ML-r²SCAN predicts that the HfO$_2$/Cu$_3$Ta interface (remark: a learned potential made the glass) has a unrelaxed work of separation of 1.5 J/m².

ML-r²SCAN+rVV10 predicts that the RuAl(110) (Pm$\bar{3}$m)/Sr$_3$Sn$_2$O$_7$(100) (Cmcm) interface (remark: this method failed a lab check) has a work of separation of 1.0 J/m².